According to ML-r²SCAN, EuH2 (space group P63/mmc) has a net magnetization of 1.838 T. At the ML-HSE level, monoclinic RbVSiO$_5$ (space group C2/c) shows a birefringence magnitude of 0.230. At the ML-r2SCAN+U level, rhombohedral BaMn$_2$V$_2$O$_8$ (space group R-3) shows a transverse sound velocity of 2.89 km/s. According to ML-r2SCAN+rVV10, Fm-3m BaF2(110) on F-43m GaAs(110) has a closest atomic contact across the interface of 1.95 angstrom.